Surrogate-model predictions

A nearest-neighbor pair of Ge at a Si site and substitutional B on the C sublattice in beta-SiC was studied in surrogate HSE06, where its energy released by the reaction B_C(+1) + Ge_Si(0) → B_C–Ge_Si(+1) equals 0.19 eV.